Br$_{13}$CdCeI$_{14}$La$_{7}$ (Cmcm, no. 63) was studied in ML-r²SCAN+rVV10, where its effective mass (holes) equals 2.09 mₑ.